Output of a DFT surrogate for real and hypothetical materials (not first-principles results)

When Br at the S position in orthorhombic Cd₃STe₂ (space group Imm2, no. 44) is calculated with ML-r²SCAN+rVV10 with HSE06 band edges (remark: further charges may be stable), the transition level above valence band (+1/0) is 1.4 eV.
When tetragonal Mg₆MnO₈Zn (space group P4/mmm, no. 123) is calculated with ML-r²SCAN+U, the formation energy is -2.7 eV/atom.
We ran ML-r²SCAN+rVV10 on β-gallia-structured Ga₂O₃ (010) with a Ru (0001) overlayer (remark: this method failed a lab check) and found that its work of separation is 2.4 J/m².
When bilayer MnSb2F12 is calculated with ML-r²SCAN+rVV10 (remark: this method failed a lab check), the work of separation is 0.28 J/m².